Q: What does ML-r2SCAN give for Ni₅₇Ta₃₄Si₉ metallic glass (remark: a learned potential made the glass; the modulus is about 15% above a fully relaxed glass's)?
A: The tensile modulus is 157 GPa.

Q: What does ML-r2SCAN+rVV10 give for a-(ZnO)₀.₆₇(WO₃)₀.₂₃(TiO₂)₀.₁ (remark: a learned potential made the glass)?
A: The tensile modulus is 70 GPa.

Q: What does ML-r2SCAN+rVV10 give for a-(SiO₂)₀.₇₉(ZnO)₀.₂₁ (remark: a learned potential made the glass)?
A: The tensile modulus is 61 GPa.

Task: estimate the ML-r2SCAN result for a-Ca₄₇Ti₃₂N₂₁ (remark: a learned potential made the glass; the modulus is about 15% above a fully relaxed glass's).
Answer: tensile modulus 37.1 GPa

Task: estimate the ML-r2SCAN+rVV10 result for a-Si₂₃B₅₂C₁₉O₆ (mass density 2.638 g cm⁻³) (remark: a learned potential made the glass).
Answer: tensile modulus 262 GPa

Q: What does ML-r2SCAN give for Hf₄₈Nb₃₉Ni₁₃ metallic glass (remark: a learned potential made the glass; the modulus is about 15% above a fully relaxed glass's)?
A: The tensile modulus is 90 GPa.

Q: What does ML-r2SCAN+rVV10 give for a-(La₂O₃)₀.₃₂₆(SiO₂)₀.₄₅(Ta₂O₅)₀.₂₂₅ (remark: a learned potential made the glass)?
A: The tensile modulus is 79 GPa.

Task: estimate the ML-r2SCAN+rVV10 result for a-Si₀.₈₄Ba₀.₁₆O₁.₀₁₈N₀.₅₄₈ (remark: a learned potential made the glass).
Answer: tensile modulus 94 GPa

Q: What does ML-r2SCAN give for Fe₅₉Co₂₂B₁₉ metallic glass (remark: a learned potential made the glass; the modulus is about 15% above a fully relaxed glass's)?
A: The tensile modulus is 176 GPa.

Task: estimate the ML-r2SCAN+rVV10 result for amorphous Ta78Si18Nb4 oxide (remark: a learned potential made the glass).
Answer: tensile modulus 85 GPa

Task: estimate the ML-r2SCAN+rVV10 result for amorphous Ge34Te33Se33 (remark: a learned potential made the glass).
Answer: tensile modulus 19.9 GPa

Q: What does ML-r2SCAN+rVV10 give for a-Sb₁₁Se₃₄S₅₅ (remark: a learned potential made the glass)?
A: The tensile modulus is 12.3 GPa.